Surrogate-model predictions

We ran ML-predicted HSE06 on Be on Hf's site next to interstitial Na in polar orthorhombic HfO2 and found that its binding energy (Fermi level at mid-gap) is 1.52 eV.
We ran estimated HSE06 on a single Bi atom replacing Si paired with Cu on the C sublattice at nearest-neighbour distance in 4H-SiC and found that its binding energy (positive if they attract) (Bi_Si(+1) + Cu_C(-2) → Bi_Si–Cu_C(-1)) is 1.79 eV.
We ran ML-estimated HSE06 on Nb on Al's site next to a vacancy of Al in alpha-Al2O3 (R-3c) and found that its association energy for Nb_Al(+2) + v_Al(0) → Nb_Al–v_Al(+2) is 0.98 eV.
When Na on Ga's site next to Y on Ga's site in α-GaN is calculated with ML-predicted HSE06 (remark: shallow levels aren't counted), the transition level above valence band (-1/-2) is 1.15 eV.
We ran ML-HSE06 on a vanadium interstitial defect paired with a nitrogen interstitial in aluminium nitride and found that its association energy (Fermi energy at the valence band edge, positive means attraction) is -1.59 eV.
We ran ML-estimated HSE06 on the Te_O substitutional defect as a nearest neighbour of Y at a site normally held by Si in α-quartz SiO2 (remark: shallow levels aren't counted) and found that its ε(+2/+1) above the valence band maximum is 1.43 eV.
When Mn substituting for Ga as a nearest neighbour of C occupying one O site in β-Ga2O3 is calculated with ML-predicted HSE06 (remark: shallow levels aren't counted), the ε(0/-1) − E_V is 3.18 eV.